Task: estimate the ML-r2SCAN+rVV10 on a learned potential's paths result for Mg vacancy hopping in Mg3CdSe4 (P4/mcc) (ion charge: 2, path: the easiest).
Answer: migration energy 0.73 eV

Q: What does ML-GGA-PBEsol give for CaMgCdP2 (P21/m)?
A: The K_0 is 58 GPa.

Task: estimate the ML-r²SCAN result for ZnGe2O5 (Cmcm).
Answer: high-frequency dielectric constant ε_∞ 3.69

Task: estimate the ML-r2SCAN+rVV10 result for Ta(110) on NbO(110) (niobium monoxide structure) (remark: this method failed a lab check).
Answer: work of separation 3.87 J m⁻²